Estimated by a model fitted to DFT

crystal, symmetry, case, functional, result
2H-AlN, -, single Al vacancy as a nearest neighbour of one W atom in place of a host Al atom, ML-predicted HSE06, complex binding energy with E_F at mid-gap 3.16 eV
4H-SiC, -, Ga on the Si sublattice in the first coordination shell of Pt occupying one Si site, ML-predicted HSE06, binding energy for Ga_Si(0) + Pt_Si(+1) → Ga_Si–Pt_Si(+1) 0.63 eV
α-Al2O3, R-3c, Fe on Al's site next to Ga on Al's site, ML-estimated HSE06, binding energy for Fe_Al(-1) + Ga_Al(0) → Fe_Al–Ga_Al(-1) 0.02 eV
monoclinic HfO2, P21/c, 1NN complex of an extra Ni atom between lattice sites with interstitial Be, ML-predicted HSE06, Fermi-level-dependent binding energy at mid-gap -0.13 eV